Estimated by a model fitted to DFT

Pm-3m BaMoO3(100) on Im-3m W(100); surrogate r2SCAN+rVV10; ideal work of separation: 3.61 J/m²